## HfS2 in P-3m1, Al on Hf's site
ML-hybrid DFT (HSE06) results
remark: further charges may be stable
E(0/−1) - E_VBM: 0.15 eV

## rhombohedral MgGa₂TiO₆ in No. 146, Fe_Mg
ML-r2SCAN with HSE06 band edges results
remark: further charges may be stable
E(0/−1) - E_VBM: 4.58 eV

## monoclinic C₆ON₄ in No. 14, Cl_O
ML-DD-RSH-CAM results
remark: further charges may be stable
E(0/−1) - E_VBM: 5.97 eV

## monoclinic Bi₂Si₂O₇ in No. 12, N_O
ML-hybrid DFT (HSE06) results
remark: further charges may be stable
E(0/−1) - E_VBM: 0.89 eV

## MgCdZn2Se4 in I-42m, N on Se's site
ML-DD-RSH-CAM results
remark: further charges may be stable
E(0/−1) - E_VBM: 0.67 eV

## trigonal Sc₄In₂O₉ in No. 165, Cr_Sc
ML-hybrid DFT (HSE06) results
remark: further charges may be stable
E(0/−1) - E_VBM: 4.78 eV

## orthorhombic ordered In₀.₂Al₀.₈Sb in No. 44, Mg_Al
ML-r2SCAN+rVV10 with HSE06 band edges results
remark: further charges may be stable
E(0/−1) - E_VBM: 0.02 eV

## CdSnSb2 in I-42d, Sb vacancy
ML-hybrid DFT (HSE06) results
remark: further charges may be stable
E(0/−1) - E_VBM: 0.05 eV

## monoclinic Mg₂Si₂AsP₃ in No. 5, Te_As
ML-r2SCAN with HSE06 band edges results
remark: further charges may be stable
E(0/−1) - E_VBM: 2.00 eV

## MoSeO in P63mc, Se on Mo's site
ML-hybrid DFT (HSE06) results
remark: further charges may be stable
E(0/−1) - E_VBM: 0.78 eV

## monoclinic ordered CaSe₀.₂S₀.₈ in No. 12, Mn_Ca
ML-DD-RSH-CAM results
remark: further charges may be stable
E(0/−1) - E_VBM: 3.46 eV

## orthorhombic Li₂Mg₂Te₃ in No. 63, V_Te
ML-DD-RSH-CAM results
remark: further charges may be stable
E(0/−1) - E_VBM: 3.43 eV

## monoclinic ordered Mg₀.₅Cd₀.₅O in No. 8, C_O
ML-r2SCAN with HSE06 band edges results
remark: further charges may be stable
E(0/−1) - E_VBM: 2.51 eV

## Ga7InP8 in F-43m, P vacancy
ML-hybrid DFT (HSE06) results
remark: further charges may be stable
E(0/−1) - E_VBM: 1.29 eV

## Cu2MgGeSe4 in I-4, Al on Ge's site
ML-DD-RSH-CAM results
remark: further charges may be stable
E(0/−1) - E_VBM: 0.31 eV

## tetragonal MgGeAs₂ in No. 122, Te_As
ML-hybrid DFT (HSE06) results
remark: further charges may be stable
E(0/−1) - E_VBM: 1.43 eV

## monoclinic BaAl₂Ge₂O₈ in No. 12, Sb_Ge
ML-r2SCAN with HSE06 band edges results
remark: further charges may be stable
E(0/−1) - E_VBM: 4.01 eV

## rhombohedral K₂Sr₂Te₃ in No. 166, Te_K
ML-r2SCAN with HSE06 band edges results
remark: further charges may be stable
E(0/−1) - E_VBM: 1.30 eV

## monoclinic Al₂CuGe₂BSe₈ in No. 4, V_Cu
ML-DD-RSH-CAM results
remark: further charges may be stable
E(0/−1) - E_VBM: 0.36 eV

## orthorhombic CaSnAsP in No. 24, Pd_P
ML-r2SCAN with HSE06 band edges results
remark: further charges may be stable
E(0/−1) - E_VBM: 0.68 eV

## C6H5K2NaO7 in P-1, N on O's site
ML-r2SCAN+rVV10 with HSE06 band edges results
remark: further charges may be stable
E(0/−1) - E_VBM: 3.68 eV

## rhombohedral Ca₃WO₆ in No. 148, Hᵢ
ML-hybrid DFT (HSE06) results
remark: further charges may be stable
E(0/−1) - E_VBM: 4.37 eV

## monoclinic Ga₄GeO₈ in No. 12, Sb_O
ML-hybrid DFT (HSE06) results
remark: further charges may be stable
E(0/−1) - E_VBM: 3.45 eV

## rhombohedral YOH in No. 166, V_H
ML-r2SCAN with HSE06 band edges results
remark: further charges may be stable
E(0/−1) - E_VBM: 3.92 eV